| crystal | space group | functional | Abbe number |
|---|---|---|---|
| Be3 Mg3 Mo1 O12 W1 | Ccce | ML-r2SCAN shifted to the HSE06 gap | 17.8 |
| LiYZnBr6 | P-31c | ML-r2SCAN+rVV10 shifted to the HSE06 gap | 28.4 |
| Cl6 Fr5 In1 | C2/m | ML-r2SCAN+rVV10 shifted to the HSE06 gap | 28.4 |
| Ba3WN4 | C2/c | ML-r2SCAN shifted to the HSE06 gap | 12.2 |